Surrogate-model predictions

Th(100) [Fm-3m]/AgInSe₂(103) [I-42d] stack by ML-r2SCAN+rVV10 (remark: this method failed a lab check: work of separation) -> work per unit area to separate the interface into two free surfaces 2.45 J/m²
ZnTiO₃(0001) [R-3]/SrO(100) [Fm-3m] stack by ML-r2SCAN+rVV10 -> work per unit area to separate the interface into two free surfaces 1.25 J/m²
ThTe(110) [Pm-3m]/ZnGa₂Se₄(100) [I-4] stack by ML-r2SCAN+rVV10 (remark: this method failed a lab check: work of separation) -> work per unit area to separate the interface into two free surfaces 1.04 J/m²
TiSi(001) [Pnma]/BaNb₂O₆(001) [C222₁] stack by ML-r2SCAN+rVV10 (remark: this method failed a lab check: work of separation) -> work per unit area to separate the interface into two free surfaces 1.77 J/m²
ThSe(100) [Fm-3m]/WC(10-10) [P-6m2] stack by ML-r2SCAN+rVV10 -> work per unit area to separate the interface into two free surfaces 3.7 J/m²
MgTe₂(100) [Pa-3]/AgScO₂(01-12) [R-3m] stack by ML-r2SCAN+rVV10 -> work per unit area to separate the interface into two free surfaces 0.57 J/m²
P63/mmc WB2(0001) on Cmc21 Cs2S3(110) by ML-r2SCAN+rVV10 (remark: this method failed a lab check: work of separation) -> work per unit area to separate the interface into two free surfaces 1.46 J/m²
Ir(100) [Fm-3m]/AgCuS(100) [Cmcm] stack by ML-r2SCAN+rVV10 (remark: this method failed a lab check: work of separation) -> work per unit area to separate the interface into two free surfaces 2.78 J/m²